Calculated results with some random noise added

{"formula": "monoclinic HfO2", "sg": "P21/c", "case": "C occupying one O site next to Ta substituting for Hf", "xc": "approximate HSE06", "remark": "the host may rearrange around C_O–Ta_Hf(+5); C_O–Ta_Hf(+5) may not be converged", "defect-pair binding energy for C_O(+4) + Ta_Hf(+1) → C_O–Ta_Hf(+5) [eV]": -1.11}